These calculated values have been blurred a little, so none is exact

approximate HSE06 gives beryllium replacing gallium complexed with a vacancy on the arsenic sublattice (BeGa–VAs) in zinc-blende gallium monoarsenide (space group F-43m) a trap level Et − Ev (2+/0) of 0.85 eV.

approximate HSE06 predicts that Cu on Zn's site next to S on O's site in wurtzite ZnO (space group P63mc) (remark: Cu_Zn–S_O(+4) may not be converged; Cu_Zn–S_O can rearrange into a lower defect; the host may rearrange around S_O(+2)) has an E_bind (Fermi energy at the valence band edge, isolated defects minus complex) of 1.18 eV.

approximate HSE06 gives silicon replacing hafnium complexed with an oxygen interstitial (Si_Hf–O_i) in hafnium(IV) oxide (space group Pca21) (remark: the host may rearrange around O_i(+2)) an E_bind ((Si_Hf-O_i)^2+ formed from Si_Hf^0 + O_i^2+, isolated defects minus complex) of 1.33 eV.

approximate HSE06 gives gallium-vacancy-assisted migration of gallium-site tin in zinc-blende gallium(III) antimonide (space group F-43m) (q = -2) a ΔEm for 3D migration of 1.92 eV.

approximate HSE06 gives fluorine replacing oxygen complexed with an oxygen interstitial (F_O–O_i) in A-lanthanum sesquioxide (remark: the host may rearrange around F_O–O_i(+2)) an E_bind ((F_O-O_i)^2+ formed from F_O^+ + O_i^+, isolated defects minus complex) of -0.09 eV.

approximate HSE06 gives Ga on Al's site next to N on O's site in alpha-Al2O3 (space group R-3c) a trap level Et − Ev (+/0) of 1.37 eV.

approximate HSE06 predicts that substitutional gold complexed with chromium at an interstitial site (Au_Si–Cr_i) in diamond cubic elemental silicon has an E_bind (Fermi energy at the conduction band edge, isolated defects minus complex) of 1.83 eV.

approximate HSE06 gives B on Mg's site next to Na on Mg's site in MgO (space group Fm-3m) an E_bind ((B_Mg-Na_Mg)^0 formed from B_Mg^+ + Na_Mg^-, isolated defects minus complex) of 0.94 eV.

approximate HSE06 gives chlorine replacing carbon complexed with a silicon antisite on the carbon site (ClC–SiC) in 4H-carborundum a trap level Et − Ev (0/-) of 2.74 eV.

approximate HSE06 predicts that sodium diffusing interstitially in α-quartz silicon(IV) oxide (space group P3221) (q = +1) has an E_mig along [0 0 1] of 0.01 eV.

approximate HSE06 predicts that magnesium replacing aluminum complexed with a vacancy on the aluminum sublattice (MgAl–VAl) in wurtzite aluminium nitride (remark: Mg_Al–v_Al(-4) may not be converged; Mg_Al–v_Al can rearrange into a lower defect) has a trap depth Ec − Et (3-/4-) of 2.47 eV.

approximate HSE06 gives fluorine replacing oxygen complexed with nitrogen replacing oxygen (FO–NO) in monoclinic zirconium(IV) oxide (space group P21/c) an E_bind (neutral defects, isolated defects minus complex) of 3.68 eV.

approximate HSE06 gives a vacancy on the zinc sublattice complexed with a vacancy on the zinc sublattice (VZn–VZn) in zinc-blende ZnSe (remark: v_Zn–v_Zn can rearrange into a lower defect) an E_bind ((V_Zn-V_Zn)^2- formed from V_Zn^- + V_Zn^-, isolated defects minus complex) of 0.74 eV.

approximate HSE06 gives molybdenum diffusing interstitially in diamond-cubic germanium (space group Fd-3m) (q = +1, unpaired electrons: 1) (remark: The search reached its limit of time before it had tried every likely hop, so a lower path is likelier than usual; The program warned of excitonic_instability at the lowest form or on the highest hop, so an electronic state may not be the lowest; If the spin changes on the way, to 3 unpaired electrons, the barrier in r2SCAN could be as low as 0.68 eV; If the spin changes on the way, to 5 unpaired electrons, the barrier in r2SCAN in the smaller cell could be as low as 0.83 eV) a ΔEm for 3D migration of 0.87 eV.

approximate HSE06 gives a vacancy on the oxygen sublattice complexed with a vacancy on the oxygen sublattice (VO–VO) in hexagonal germanium(IV) oxide a trap level Et − Ev (0/-) of 5.58 eV.

approximate HSE06 gives tin diffusing interstitially in bulk 2H-moly disulfide (space group P63/mmc) (q = +2) (remark: r2SCAN's barrier changed by -0.30 eV from the smaller supercell to the larger, so it may not be converged in the cell's size) a migration energy in the (0 0 1) plane of 1.45 eV.